These calculated values have been blurred a little, so none is exact

beta-Ga2O3 [C2/m], Li-vacancy pair (Li(Ga)–V(O)) / approximate HSE / (+2/+1) charge transition level below the CBM 3.39 eV
wurtzite BeO [P63mc], Li on Be's site next to Li on Be's site / approximate HSE / pairing energy (isolated defects minus complex) for Li(Be)^{-1} + Li(Be)^{0} → (Li(Be)-Li(Be))^{-1} 0.52 eV
CdTe [F-43m], diffusion of the Mg(Cd)-V(Cd) complex, zinc-blende, doubly negative / approximate r²SCAN / energy barrier for three-dimensional migration 0.99 eV
monoclinic ZrO2 [P21/c], F interstitial (F(i)) / approximate HSE (remark: F_i(+1) can rearrange into a lower defect; the host may rearrange around F_i(0); F_i can rearrange into a lower defect) / (+1/0) charge transition level above the VBM 0.43 eV
h-BN, B-N pair (B(N)–N(B)) / approximate HSE (remark: B_N(+1) may not be converged; N_B(+2) may not be converged) / pairing energy (isolated defects minus complex) for Fermi level at the valence band maximum 4.63 eV
monoclinic HfO2 [P21/c], Zr-Cu pair (Zr(Hf)–Cu(i)) / approximate HSE / (+1/-1) charge transition level above the VBM 4.94 eV
4H-SiC, B-O pair (B(C)–O(C)) / approximate HSE / pairing energy (isolated defects minus complex) for B(C)^{-1} + O(C)^{+2} → (B(C)-O(C))^{+1} 1.04 eV
ZnGaInO4 [P2/m], Si-vacancy pair (Si(Ga)–V(O)), alloy with ordered site occupancy / approximate HSE / pairing energy (isolated defects minus complex) for neutral defects 0.03 eV
sinoite (Si2N2O), Al-vacancy pair (Al(Si)–V(N)) / approximate HSE (remark: Al_Si–v_N(+2) can rearrange into a lower defect; Al_Si–v_N can rearrange into a lower defect) / (+2/0) charge transition level below the CBM 4.97 eV
rutile GeO2 [P42/mnm], Ga on Ge's site next to Ga on Ge's site / approximate HSE / pairing energy (isolated defects minus complex) for Fermi level at the valence band maximum -0.05 eV
wurtzite AlN [P63mc], O-Y pair (O(N)–Y(Al)) / approximate HSE / pairing energy (isolated defects minus complex) for neutral defects 1.03 eV
zircon-type HfSiO4, P-vacancy pair (P(Si)–V(Hf)) / approximate HSE (remark: the host may rearrange around P_Si–v_Hf(+1); P_Si–v_Hf can rearrange into a lower defect) / pairing energy (isolated defects minus complex) for P(Si)^{+1} + V(Hf)^{0} → (P(Si)-V(Hf))^{+1} 0.27 eV
ZnO [P63mc], interstitial In diffusion, wurtzite, triply positive / approximate HSE (remark: r2SCAN's barrier changed by +0.34 eV from the smaller supercell to the larger, so it may not be converged in the cell's size) / E_mig within the (0 0 1) plane 1.68 eV
MgO [Fm-3m], As migration by the interstitial mechanism, rock-salt, charge -1 / approximate r²SCAN / energy barrier for three-dimensional migration 0.88 eV
ZrHfO4 [Pc], C-C pair (C(O)–C(O)), alloy with ordered site occupancy / approximate HSE (remark: a level of C_O–C_O may be missing) / pairing energy (isolated defects minus complex) for Fermi level at the conduction band minimum -0.57 eV
ZnTe [F-43m], As migration by the vacancy mechanism, zinc-blende, on Te's site, paired with a vacancy of Te, charge +1 / approximate HSE / energy barrier for three-dimensional migration 1.75 eV
diamond cubic Si, Al-O pair (Al(Si)–O(i)) / approximate HSE / pairing energy (isolated defects minus complex) for Al(Si)^{-1} + O(i)^{0} → (Al(Si)-O(i))^{-1} -0.04 eV
ZnSe [F-43m], interstitial Ti diffusion, zinc-blende, singly positive, unpaired electrons: 3 / approximate r²SCAN (remark: The search reached its limit of time before it had tried every likely hop, so a lower path is likelier than usual; If the spin changes on the way, to 1 unpaired electrons, the barrier in r2SCAN could be as low as 1.28 eV) / energy barrier for three-dimensional migration 1.13 eV
ZrSiO4 [I41/amd], diffusion of the Cl(O)-V(O) complex, zircon-type, triply positive / approximate HSE / energy barrier for three-dimensional migration 3.54 eV
alpha-quartz SiO2 [P3221], N-vacancy pair (N(O)–V(O)) / approximate HSE (remark: N_O–v_O(+1) has rearranged away from the named sites; N_O–v_O(0) has rearranged away from the named sites) / (+1/0) charge transition level above the VBM 4.38 eV
wurtzite GaN, B-Ga pair (B(Ga)–Ga(i)) / approximate HSE / pairing energy (isolated defects minus complex) for B(Ga)^{0} + Ga(i)^{+1} + e⁻ → (B(Ga)-Ga(i))^{0} 3.73 eV
2H-MoS2 [P63/mmc], Nb-O pair (Nb(Mo)–O(S)) / approximate HSE / pairing energy (isolated defects minus complex) for Fermi level at the valence band maximum 0.19 eV
CaF2 [Fm-3m], La on Ca's site next to La on Ca's site / approximate HSE (remark: the host may rearrange around La_Ca–La_Ca(-2); the host may rearrange around La_Ca(-1)) / pairing energy (isolated defects minus complex) for La(Ca)^{-1} + La(Ca)^{-1} → (La(Ca)-La(Ca))^{-2} 0.74 eV
α-Al2O3, N-Zn pair (N(O)–Zn(Al)) / approximate HSE / pairing energy (isolated defects minus complex) for N(O)^{+2} + Zn(Al)^{0} → (N(O)-Zn(Al))^{+2} 2.04 eV
In2O3 [Ia-3], Co migration by the interstitial mechanism, bixbyite, charge +2, unpaired electrons: 3 / approximate r²SCAN / energy barrier for three-dimensional migration 0.48 eV
TaC [Fm-3m], diffusion of the Si(Ta)-V(Ta) complex, rock-salt / approximate r²SCAN (remark: The lowest form has the vacancy as far from the guest as the definition allows, so they may repel, and be kept together only by the definition) / energy barrier for three-dimensional migration 3.9 eV
cubic GaAs, Te-vacancy pair (Te(As)–V(As)) / approximate HSE (remark: the host may rearrange around Te_As–v_As(0); Te_As–v_As can rearrange into a lower defect; v_As can rearrange into a lower defect) / pairing energy (isolated defects minus complex) for Fermi level in the middle of the gap 0.28 eV
hexagonal La2O3 [P-3m1], F on O's site next to Ge on La's site / approximate HSE / pairing energy (isolated defects minus complex) for F(O)^{-1} + Ge(La)^{-3} → (F(O)-Ge(La))^{-4} 1.59 eV
anatase (TiO2), N-Y pair (N(O)–Y(Ti)) / approximate HSE (remark: N_O–Y_Ti(+4) has rearranged away from the named sites; N_O–Y_Ti(+4) may not be converged; the host may rearrange around N_O–Y_Ti(+4)) / pairing energy (isolated defects minus complex) for N(O)^{+5} + Y(Ti)^{-1} → (N(O)-Y(Ti))^{+4} 0.36 eV
cubic diamond (C), Mg-S pair (Mg(C)–S(C)) / approximate HSE / pairing energy (isolated defects minus complex) for neutral defects 6.82 eV
Ge [Fd-3m], interstitial Br diffusion, diamond-cubic, singly positive / approximate HSE / energy barrier for three-dimensional migration 2.13 eV